compound	space group	theory	onset of direct absorption at 1 per μm [eV]
ZnNa6Si2	C2/m, No. 12	ML-r2SCAN shifted to the HSE06 gap	0.80
Li3InV2O8	Cmc21, No. 36	ML-r2SCAN shifted to the HSE06 gap	5.04
MgSi2	P43212, No. 96	ML-r2SCAN shifted to the HSE06 gap	1.65
GeC4N6	Pnma	ML-r2SCAN shifted to the HSE06 gap with spin–orbit coupling	5.18